Please note that all values here are machine-learned estimates of the indicated method's results, not actual calculations or measurements. Some random noise has been added.

For reference, the ML-estimated HSE06 interstitial trapping energy for one C atom in an interstitial position added to a vacancy decorated with one C on adjacent substitutional sites in Ge (Fd-3m) (remark: all defects neutral) is about 3.61 eV.
Modelling an interstitial S atom attached to a vacancy whose nearest neighbours include one Be in Ge (Fd-3m) (remark: all defects neutral) with ML-estimated HSE06, one finds that the binding energy of the added interstitial is 4.6 eV.
ML-estimated HSE06 puts the binding energy (cost of moving the two defects far apart, all species neutral) for substitutional Mg on the Ge site in the first coordination shell of a single O interstitial in SiGe, ordered as zinc blende (the real alloy is random) at about 1.4 eV.
Density functional theory with ML-estimated HSE06 puts the pairwise binding energy for B occupying one Si site adjacent to the N-on-Ge substitution in SiGe, ordered as zinc blende (the real alloy is random) (remark: all defects neutral) at 1.2 eV.
Our ML-estimated HSE06 estimate of the interstitial binding energy (relative to the existing neutral cluster and a distant neutral interstitial, positive if bound) for the defect in Si (Fd-3m) made by adding a single Mo interstitial to a single TeV defect is 3.0 eV.
Going by ML-estimated HSE06, the neutral complex binding energy for SiGe containing Al occupying one Ge site and substitutional P on the Si site as nearest neighbours should be about 2.00 eV.
Our ML-estimated HSE06 estimate of the pair binding strength (energy by which the neutral pair lies below its separate neutral constituents) for an extra S atom between lattice sites paired with one Ag atom in place of a host Si atom at nearest-neighbour distance in Si is 1.2 eV.
Modelling the nearest-neighbour pair of the W interstitial and the Sn-on-Si substitution in silicon with ML-estimated HSE06, one finds that the binding energy (neutral pair relative to its separate neutral parts, positive if bound) is 0.0 eV.
Density functional theory with ML-estimated HSE06 puts the binding energy for SiGe containing Se substituting for Si and substitutional Bi on the Si site as nearest neighbours (remark: all defects neutral) at 0.39 eV.
Turning to the complex formed when a single Nb interstitial joins a dopant-vacancy complex of composition BV in Si (Fd-3m), the ML-estimated HSE06 trapping energy (energy released when the neutral cluster binds one more neutral interstitial) amounts to 4.12 eV.
For a single Sn atom replacing Ge with an extra Pd atom between lattice sites as its nearest neighbour in germanium, the binding energy (drop in energy from two distant neutral defects to one neutral pair) at the ML-estimated HSE06 level of theory is 0.6 eV.
Density functional theory with ML-estimated HSE06 puts the incremental interstitial binding energy for the complex formed when interstitial Au joins a monovacancy with three Bi substituted in its first shell in silicon (remark: all defects neutral) at 2.1 eV.
